None of the values below was calculated or measured; each is a machine-learned estimate of what the named method would yield. Some random noise has been added.

Estimated association energy (positive means attraction) for neutral pair from neutral constituents for Te on O's site next to interstitial Ni in ceria (CeO2) (Fm-3m) (ML-predicted HSE06): 0.3 eV.
For In(101) deposited over Cl at 3.6 atoms per nm² on WSi2(001) (remark: not checked against measurements), we find the ML-predicted r2SCAN relaxed separation energy per unit area to be 0.6 J/m².
For an interface holding O at 6.8 atoms per nm² between Ba(110) and Ni2Si(100) (remark: not checked against measurements), we find the ML-predicted r2SCAN relaxed film-substrate work of separation to be about 0.3 J/m².
For the interfacial work of separation (both surfaces relaxed, impurity retained by the one that binds it more strongly) for Ag(001) on ZrN(001) with 5.7 atoms of Zr per square nanometre trapped beneath the film (remark: this method has passed no lab check, and failed one on pairs that react), the ML-predicted r2SCAN+rVV10 value is 2.47 J/m².
The short answer is that the ML-predicted HSE06 binding energy (positive if they attract) (between neutral defects) for interstitial Pd next to interstitial W in zinc-blende SiGe (F-43m, an ordered alloy) is 0.98 eV.
